Neural-network predictions for known or invented materials (not first-principles results).

Within ML-r2SCAN+rVV10, Ga6H8Cu2I2N2 in P-1 is found to have a CBM effective mass of 0.50 m₀.

AgUF6 in P42/m, No. 84 was studied in ML-r2SCAN+U and HSE06, where its εs equals 7.5.

Within ML-HSE06, ZnScF5 in P1, No. 1 is found to have a predicted band gap of 7.82 eV.

Within ML-r²SCAN, Nb14SiPt in P4/mmm, No. 123 is found to have a predicted band gap of 0.00 eV.

Mg6Co7SnTe7Se7 in R3, No. 146 was studied in ML-GW (G0W0@r2SCAN), where its predicted band gap equals 0.95 eV.

YGa6 on 6H-SiC(0001) was studied in ML-r²SCAN, where its specific interfacial energy equals 1.48 J/m^2.

Ca2H2CV3O12 in Cc was studied in ML-r²SCAN, where its shear modulus equals 39.8 GPa.

bilayer LuAsS3 was studied in ML-r2SCAN+rVV10 (remark: this method failed a lab check), where its work of separation W_sep equals 0.268 J/m^2.

Rb2Cr4O13 in P21/c, No. 14 was studied in ML-r2SCAN+rVV10 (remark: without LO-TO splitting), where its highest optical phonon frequency at Γ equals 1072 cm-1.

Within ML-r²SCAN, Ba10Al5Zn5In2 in C2 is found to have a shear modulus of 13.9 GPa.

amorphous Al0.51B0.43Zr0.06Ox was studied in ML-r²SCAN (remark: a learned potential made the glass), where its static relative permittivity εr equals 6.93.

Within ML-r2SCAN, quasi-harmonic to first order, Ca3Mg3Zn4Re4 in P-4 is found to have a r2SCAN-calculated average linear thermal expansivity at T = 300 K of 12.2 10⁻⁶/K.

MgCr2O6 in Amm2 was studied in ML-r²SCAN, where its predicted band gap equals 1.55 eV.

Within ML-r²SCAN, W5Mn4 in I4/mmm is found to have a K0 of 189 GPa.

SrCa2Fe2Co2As4P2 in I4mm was studied in ML-r²SCAN, where its shear modulus equals 45.9 GPa.

Within ML-HSE06 with spin–orbit coupling, In0.4375Al0.5625As0.375Sb0.625/Al0.1875Ga0.8125Sb on GaSb(001) (remark: this method failed a lab check) is found to have a VBO (In0.4375Al0.5625As0.375Sb0.625 relative to Al0.1875Ga0.8125Sb) of -0.33 eV.

Mg2CrO2(BO3) in Pbam, No. 55 was studied in ML-r2SCAN+U, where its CBM effective mass equals 3.7 m₀.

Within ML-r²SCAN, La2Y2In3Re3B14 in Pmmn, No. 59 is found to have an electron-phonon resistivity at 300 K of 49 μΩ-cm.

Y11CrW12O48 in P2/m, No. 10 (at T = 300 K) was studied in ML-r²SCAN, where its lattice thermal conductivity κl in the absence of isotopic disorder equals 5.6 W/(m·K).

KEu2F7 in Cmmm was studied in ML-r²SCAN, where its CBM effective mass equals 27.6 m₀.

Within ML-r²SCAN, Ca3Mg16Ni4Au in C2/m is found to have a shear modulus of 22.1 GPa.

Within an ML model of a learned potential, amorphous Si-Sc-Ti-O-N (cation ratio Si:Sc:Ti = 83:11:6, N/(N+O) = 0.1) is found to have a density of 2.43 g/cm³.

Within ML-r²SCAN, Mn2Pt (130) in Cmcm, No. 63 is found to have a surface energy per unit area of 1.77 J/m^2.

Within ML-r2SCAN+U, NdMnHfO5 in C2/c (remark: 4f levels left out) is found to have a predicted band gap of 1.86 eV.

Within ML-r2SCAN, quasi-harmonic to first order, CaNbN2 in I41/amd, No. 141 is found to have a r2SCAN-calculated average linear thermal expansivity at T = 300 K of 10.7 10⁻⁶/K.

Within ML-HSE06 with spin–orbit coupling, Mg0.375Cd0.0625Zn0.5625O/GaN (substrate: Al0.8125Ga0.1875N(0001)) (remark: this method failed a lab check) is found to have a CBO (GaN relative to Mg0.375Cd0.0625Zn0.5625O) of 0.07 eV.

Cs5BrCl4 in C2/m, No. 12 was studied in ML-r2SCAN+rVV10, where its hole effective mass mp* equals 4.3 m₀.

AlAg on amorphous Al2O3 was studied in ML-r²SCAN (remark: a learned potential made the glass), where its unrelaxed work of adhesion equals 1.26 J/m^2.

Within ML-r2SCAN+U+rVV10, Cu9Co3B8O24 in P1, No. 1 is found to have a predicted band gap of 1.25 eV.

Within ML-RPBE, TiNi6Zn (111) in P4/mmm, No. 123 is found to have a sulfur adsorption energy calculated with the RPBE functional of -2.24 eV.

The (10-11) surface of CoAu7Br6 in R-3 was studied in ML-r²SCAN, where its surface energy per unit area equals 0.16 J/m^2.

Os (0001) bonded to B-terminated CuAl2-type Ta2B (001) was studied in ML-r2SCAN+rVV10 (remark: this method failed a lab check), where its W_sep equals 5.55 J/m^2.